| Compound | Space group | System | Method | Result |
|---|---|---|---|---|
| TlBiCr$_{2}$O$_{8}$ (thallium bismuth chromium oxide) | P$\bar{3}$ | (01$\bar{1}$3)-oriented surface | ML-r²SCAN | surface energy 0.18 J/m² |
| AgBiPtTe$_{3}$ (silver bismuth platinum telluride) | Pnma | - | ML-HSE | predicted band gap 0.00 eV |
| Mn$_{4}$Ni$_{7}$Sn$_{4}$Pt$_{2}$ intermetallic | P1 | - | ML-r²SCAN | plasma frequency 4.16 eV |
| Al$_{3}$C (aluminum carbide) | R$\bar{3}$m | (01$\bar{1}$8)-oriented surface | ML-r²SCAN | work function 3.96 eV |